Estimates for ideal, clean interfaces

crystal, method, remark, W_sep [J/m²]
MgPd (100) on top of HfS2 (0001), ML-predicted r2SCAN+rVV10, this method failed a lab check: work of separation, 1.23
NaI (100) on top of HfGeO4 (001), ML-predicted r2SCAN+rVV10, -, 0.26
NaCl (001) (rock salt type)/Os (0001) interface, ML-predicted r2SCAN+rVV10, this method failed a lab check: a work of adhesion's change between two substrates, 0.45
Fe (110) on top of Hf3Al3C5 (0001), ML-predicted r2SCAN+rVV10, -, 3.39
Nb3Te (100) on top of V3Ge (100), ML-predicted r2SCAN+rVV10, -, 3.9
NaInS2 (10-14) on top of VFeSb (110), ML-predicted r2SCAN+rVV10, -, 1.31
P63mc MoN(11-20) on Pm-3m FeCo(110), ML-predicted r2SCAN+rVV10, -, 3.65
Ni3Sn4 (20-1) on top of Cu (100), ML-predicted r2SCAN+rVV10, -, 2.49